Estimated by a model fitted to DFT

With ML-predicted r²SCAN+rVV10, we obtain for an I4/mmm TiH2 (112)/Pm-3m HfRu (100) stack a work of separation of 3.36 J m⁻². With ML-predicted r²SCAN+rVV10, we obtain for a Fm-3m Au (100)/Pm-3m Pd3Sn (111) stack a work of separation of 2.56 J m⁻². Calculations on a Pbcn V2C (010)/I4_1/amd HfSiO4 (101) stack with ML-predicted r²SCAN+rVV10 (remark: this method failed a lab check: work of separation) yield a work of separation of 2.18 J m⁻². Calculations on a P4/mbm V3B2 (100)/F-43m TiPtGe (100) stack with ML-predicted r²SCAN+rVV10 (remark: this method failed a lab check: work of separation) yield a work of separation of 4.99 J m⁻².